{"compound": "PrFe2PC", "space_group": "Cmcm, no. 63", "system": "(001) facet", "method": "ML-r2SCAN", "surface energy [J/m2]": 1.81}
{"compound": "Pb3Ga on amorphous Al2O3", "method": "ML-r2SCAN", "remark": "a learned potential made the glass; this method failed a lab check", "effective work function [eV]": 4.07}
{"compound": "MgBr2 bilayer (space group No. 164)", "method": "ML-r²SCAN+rVV10", "remark": "this method failed a lab check", "work of separation [J/m²]": 0.175}
{"compound": "Ca3La2Ge5", "space_group": "Cmcm, no. 63", "method": "ML-r2SCAN", "energy of formation [eV/atom]": -0.82}
{"compound": "P63/mcm Sc5Si3(10-10) on P42/mnm SnO2(100)", "method": "ML-r²SCAN+rVV10 with HSE06 band edges", "remark": "this method failed a lab check", "electron barrier [eV]": -0.58}
{"compound": "RbSc5S8", "space_group": "C2/m, no. 12", "system": "copper on the rubidium site", "method": "ML-HSE06", "remark": "further charges may be stable", "transition level above valence band (0/-1) [eV]": 1.71}
{"compound": "PdCoO2 (0001) [R-3m]/IrF3 (01-12) [R-3c] stack", "method": "ML-r²SCAN+rVV10 with HSE06 band edges", "remark": "this method failed a lab check", "electron barrier [eV]": 2.52}
{"compound": "Cu2SiTe3", "space_group": "Cc, no. 9", "system": "nickel interstitial", "method": "an ML model of the study of a defect (r²SCAN+rVV10, against HSE06's band edges)", "remark": "further charges may be stable", "defect's formation energy in mid-gap, under the growth that favours it [eV]": 1.57}